# Output of a DFT surrogate for materials that may not exist

Crystal  Symmetry  Functional  Isotropic average of the lattice thermal conductivity tensor at 300 K without isotopic disorder (phonon Boltzmann equation, r2SCAN meta-GGA) [W m-1 K-1]
Ba6Ra2Zn3P3N5  Pnma  ML-r²SCAN  1.08